Values estimated by a neural network (not calculations)

Y(0001)/BaF₂(111) (fluorite type) interface by ML-r2SCAN+rVV10 (remark: this method failed a lab check) => W_sep 0.76 J m-2
Rh(001)/KCl(110) (rock salt type) interface by ML-r2SCAN+rVV10 (remark: this method failed a lab check) => W_sep 0.68 J m-2
Rh(111) on Sr-ended SrMoO3(001) (cubic perovskite structure) by ML-r2SCAN+rVV10 (remark: this method failed a lab check) => W_sep 1.61 J m-2
Ti(0001) on ZrO2-ended BaZrO3(001) (cubic perovskite structure) by ML-r2SCAN+rVV10 (remark: this method failed a lab check) => W_sep 2.11 J m-2